Properties predicted by machine learning.

Ba3Mg9N8 in R-3; ML-r2SCAN+U; shear modulus: 60 GPa